Machine-learning estimates, not calculations

{"compound": "monoclinic HfO2", "space_group": "P21/c", "system": "Re_Hf-Si_Hf pair", "method": "estimated HSE06", "remark": "shallow levels aren't counted", "ε(+1/0) above the valence band maximum [eV]": 3.86}
{"compound": "4H-SiC", "space_group": "P63mc", "system": "complex of interstitial iron and interstitial oxygen", "method": "estimated HSE06", "remark": "shallow levels aren't counted", "+2/+1 thermodynamic level (from VBM) [eV]": 0.55}